Estimated by a model fitted to DFT

[ML-estimated r²SCAN+rVV10] W (110) bonded to Ta2O5 (111) (remark: this method failed a lab check: a work of adhesion's change between two substrates): ideal work of separation = 1.9 J m⁻²
[ML-estimated r²SCAN+rVV10] tetragonal YSi2 (001) on top of KErS2 (0001) (remark: this method failed a lab check: work of separation): ideal work of separation = 0.32 J m⁻²